Neural-network predictions for real and hypothetical materials.

Q: What does ML-r²SCAN give for Y$_2$Ru$_2$Ga [P$\bar{6}$m2, #187]?
A: The interband imaginary permittivity ε″ at 2 eV is 25.0.

Task: estimate the ML-r²SCAN result for S$_2$TiZnC [P4/mmm, #123].
Answer: interband imaginary permittivity ε″ at 2 eV 8.9

Task: estimate the ML-r²SCAN result for ScGa2In [Cmcm].
Answer: interband imaginary permittivity ε″ at 2 eV 30.6

Task: estimate the ML-r²SCAN result for Mo$_5$In$_{24}$ [I$\bar{4}$3m, #217].
Answer: interband imaginary permittivity ε″ at 2 eV 30.2

Task: estimate the ML-r²SCAN result for Ir$_{20}$AlB$_{14}$ [Fm$\bar{3}$m, #225].
Answer: interband imaginary permittivity ε″ at 2 eV 16.4

Q: What does ML-r²SCAN give for Ba$_3$ZrAl$_2$Ga$_4$Sn$_9$ [Cmm2, #35]?
A: The interband imaginary permittivity ε″ at 2 eV is 26.0.

Task: estimate the ML-r²SCAN result for Ba$_5$AgP$_9$Ru$_2$ [P4/nmm, #129].
Answer: interband imaginary permittivity ε″ at 2 eV 7.4

Q: What does ML-r2SCAN+rVV10 give for La6PtAs2 [P-62m]?
A: The interband imaginary permittivity ε″ at 2 eV is 13.1.

Task: estimate the ML-r²SCAN result for LaAg$_2$Zn$_9$ [R$\bar{3}$m, #166].
Answer: interband imaginary permittivity ε″ at 2 eV 33.1

Q: What does ML-r²SCAN give for Cu2MoB6 [P6/mmm]?
A: The interband imaginary permittivity ε″ at 2 eV is 16.4.

Task: estimate the ML-r²SCAN result for Y$_4$Cu$_8$Si$_2$BIr [Cmcm, #63].
Answer: interband imaginary permittivity ε″ at 2 eV 16.9

Task: estimate the ML-r²SCAN result for CaCoSbAs$_2$ [I$\bar{4}$m2, #119].
Answer: interband imaginary permittivity ε″ at 2 eV 16.5

Q: What does ML-r²SCAN give for La$_2$Ni$_4$AgAs$_3$ [P$\bar{4}$m2, #115]?
A: The interband imaginary permittivity ε″ at 2 eV is 15.4.

Q: What does ML-r²SCAN give for Rh3Co2Na3 [Immm]?
A: The interband imaginary permittivity ε″ at 2 eV is 17.1.

Task: estimate the ML-r²SCAN result for La$_3$Au$_2$Sn$_2$ [Cmmm, #65].
Answer: interband imaginary permittivity ε″ at 2 eV 15.9

Task: estimate the ML-r²SCAN result for CaAu3In2 [P6/mmm].
Answer: interband imaginary permittivity ε″ at 2 eV 13.3